However they are worded, all statements below give machine-learned estimates of the named method's results, not calculations or measurements. Some random noise has been added.

[estimated r2SCAN+rVV10] The interfacial work of separation (both surfaces relaxed, impurity retained by the one that binds it more strongly) for the interface between Ni(001) and TiO2(110) (rutile structure) containing Cl at a coverage of 1/2 ML (remark: this method failed a lab check: a work of adhesion's change between two substrates) is 0.5 J/m2.
Estimated HSE06 | a complex of the Bi_O substitutional defect and Zr at an interstitial site at nearest-neighbour separation in rutile GeO2 | binding energy (drop in energy from two distant neutral defects to one neutral pair) | 0.3 eV
The estimated r2SCAN data give the dopant segregation energy (positive if the dopant prefers the semiconductor interior to every interface site) for interstitial Al located at the Si3Ge(001)/amorphous Y2Zr2O7 boundary (remark: an idealized interface; a learned potential made the glass) as about -1.72 eV.
With estimated r2SCAN+rVV10, the relaxed work of separation (cost per unit area of detaching the film, with the impurity on the more favourable face) for the Bi(0001)/Mo2C(111) (ζ-Fe2N structure) interface after the addition of 5.4e14 C atoms per square centimetre (remark: this method has passed no lab check, and failed one on pairs that react) is about 1.15 J/m2.
The entry for the Ga(010)/bixbyite-type Y2O3(110) junction incorporating 3.8e14 atoms/cm² of Mn (remark: this method failed a lab check: a work of adhesion's change between two substrates) records the estimated r2SCAN+rVV10 relaxed adhesion energy (work per area to split the interface, minimized over which surface keeps the impurity) as 1.38 J/m2.
We consider the Ge_Si substitutional defect at the Si(001) face beneath a layer of Li (remark: an idealized interface), for which the estimated r2SCAN interfacial segregation energy (energy at the preferred interface site, taking the semiconductor interior as zero) is -0.2 eV.
The entry for Zr substituting for Si and substitutional S on the Si site on neighbouring sites in silicon (remark: all defects neutral) records the estimated HSE06 binding energy as 1.69 eV.
According to estimated HSE06, the neutral complex binding energy for a complex of a single Cu interstitial and Co at an interstitial site at nearest-neighbour separation in TiO2 (P42/mnm) equals -0.1 eV.
Question: For the dopant-decorated vacancy S2Mg2V in Si (remark: all defects neutral), what is the overall binding energy in estimated HSE06? Answer: 8.0 eV.
According to estimated r2SCAN, the segregation energy (minimum dopant energy over interface sites minus its energy within the semiconductor) for the Hf5Ge3/Si(111) heterointerface hosting one Cu atom in an interstitial position (remark: an idealized interface) equals -1.75 eV.
With the estimated HSE06 functional, the binding energy (drop in energy from two distant neutral defects to one neutral pair) for a complex of a single Bi atom replacing Al and a single Pd interstitial at nearest-neighbour separation in wurtzite AlN works out to about 0.66 eV.
We report the estimated r2SCAN separation energy per unit area (after relaxation, impurity kept on the side that minimizes the energy) for the Ag(001)/V-ended SrVO3(001) (cubic perovskite structure) junction incorporating Cl at a dose of 1.1e15 cm^-2 (remark: not checked against measurements) as 0.86 J/m2.
Here the interface segregation energy for the Zn interstitial at the boundary between Si(111) and a film of Bi (arsenic type) (remark: an idealized interface) is given by estimated r2SCAN as -1.9 eV.
